{"formula": "C", "sg": "P63/mmc", "case": "dilute Cr solute", "xc": "ML-r²SCAN+rVV10", "solution energy referenced to the solute's elemental chemical potential [eV]": 5.00}